ML-r²SCAN gives Mg8V7Pt7Rh in Cmcm a resistivity ρ at 300 K of 47 μΩ cm.
ML-r²SCAN gives terbium on an aluminum antimonide (001) substrate a specific interfacial energy of -1.89 J/m2.
ML-r²SCAN gives PbY2O2 in I4/mmm a predicted energy band gap of 0.00 eV.
ML-r2SCAN+rVV10 predicts that Ge0.54Zr0.23La0.23O1.885 glass (remark: a learned potential made the glass) has a density (d) of 5.08 g/cm^3.
ML-r²SCAN gives a Cr3Rh gate on a-Al2O3 (remark: a learned potential made the glass; this method failed a lab check) a Φm,eff of 4.30 eV.
ML-r²SCAN predicts that an amorphous SiO2/HfO2 stack with an oxide layer whose cations are 50% uranium and 50% tungsten (remark: a learned potential made the glass; this method failed a lab check; the HfO2 is largely crystalline) has a gate threshold voltage shift of -0.250 V.
ML-r²SCAN gives Ta4GeC2N in P-6m2 a plasma frequency ωp of 5.45 eV.
ML-r²SCAN predicts that GdRh4Ga in Cmmm has a formation energy from the elements of -0.61 eV per atom.
ML-r²SCAN gives N21W79 glass (mass density 2.332 g cm⁻³) (remark: a learned potential made the glass) a static dielectric constant ε0 of 17.4.
ML-r²SCAN gives NbIr on a gallium arsenide (110) substrate a specific interfacial energy of 0.97 J/m2.
ML-r2SCAN+rVV10 gives Hf0.51La0.43Ti0.06O1.785 glass (remark: a learned potential made the glass) a Young's modulus of 108 GPa.
ML-r2SCAN+rVV10 gives amorphous Al51Fe49 oxynitride with 46% N (remark: a learned potential made the glass) a formation energy per atom of -1.77 eV per atom.